formula	method	remark	modulus of elasticity in tension [GPa]
amorphous Si0.91Y0.09O0.619N0.891	ML-r2SCAN+rVV10	a learned potential made the glass	171
amorphous Sn65Ga29Ba6 oxide	ML-r2SCAN+rVV10	a learned potential made the glass	120